Estimated by a model fitted to DFT

Compound & Space group & Case & Method & Remark & Result \\
\hline
beta-Ga2O3 & - & nearest-neighbour configuration of one F atom in an interstitial position and a single Sn atom replacing Ga & ML-estimated HSE06 & shallow levels aren't counted & energy of the +1/0 transition above the valence band top 0.78 eV \\
θ-Al2O3 & C2/m & Ag on the Al site next to an extra, interstitial H atom & ML-HSE06 & - & pair binding energy (Ag_Al(0) + H_i(+1) → Ag_Al–H_i(+1)) 0.6 eV \\
4H-SiC & - & P on the C site next to Pd replacing a Si atom & ML-predicted HSE06 & - & pair binding energy for a Fermi level at the valence band's top 0.24 eV \\
rutile TiO2 & P42/mnm & Ni_i defect immediately neighbouring substitutional F on the O site & estimated HSE06 & - & neutral complex dissociation energy 0.11 eV \\
zinc-blende GaSb & - & mobile interstitial Mo in charge state +2 & ML-estimated r2SCAN & - & migration energy 0.99 eV \\
monoclinic HfO2 & P21/c & nearest-neighbor pair of a Cr interstitial and a vacant O site & estimated HSE06 & - & binding energy associated with v_O(+1) + Cr_i(+1) → v_O–Cr_i(+2) 1.05 eV \\
zinc-blende SiGe & - & nearest-neighbor pair of In in place of one Si atom and B in place of one Ge atom, an ordered alloy & ML-predicted HSE06 & - & binding energy (positive if they attract) (between neutral defects) -0.15 eV \\
orthorhombic Si2N2O & - & interstitial Mn atoms carrying total charge +3 & ML-r2SCAN & - & diffusion barrier 0.62 eV \\
La2O3 & P-3m1 & Nb on the La site paired with a La vacancy in charge state -3, hexagonal & ML-estimated r2SCAN & - & activation energy for migration 1.85 eV \\
Rh & - & I_Rh bound to a nearest-neighbour Rh vacancy, fcc & ML-estimated r2SCAN & - & migration barrier 1.83 eV \\
diamond-cubic Ge & Fd-3m & Al occupying one Ge site in the first coordination shell of an interstitial Be atom & surrogate HSE06 & shallow levels aren't counted & ε(+1/-1) referenced to the valence band edge 0.66 eV \\
bixbyite In2O3 & - & W on In's site next to interstitial Cr & surrogate HSE06 & - & stabilization energy of the pair in W_In(+3) + Cr_i(0) + 2 e⁻ → W_In–Cr_i(+1) 0.94 eV \\
HfZrO4 & Pc & nearest-neighbor pair of tantalum substituting for zirconium and lanthanum substituting for zirconium, an ordered alloy & ML-estimated HSE06 & - & binding energy of the complex formed via La_Zr(-1) + Ta_Zr(0) → La_Zr–Ta_Zr(-1) 0.1 eV \\
zinc-blende GaAs & - & Hf on Ga's site next to Mo on Ga's site & ML-estimated HSE06 & shallow levels aren't counted & location of ε(+1/0) above the valence band edge 0.88 eV \\
cuprite (Cu2O) & - & complex of Te on the O site and a V_O vacancy & ML-estimated HSE06 & - & equilibrium binding energy at mid-gap 0.39 eV \\
α-quartz SiO2 & - & nearest-neighbour pair of substitutional K on the Si site and the F-on-O substitution & ML-estimated HSE06 & - & pair binding energy (F_O(+1) + K_Si(0) → F_O–K_Si(+1)) 2.85 eV \\